Machine-learning estimates, not calculations

Th (100) on a Zr2Se (110) substrate | estimated r²SCAN+rVV10 | interfacial work of separation: 2.57 J/m2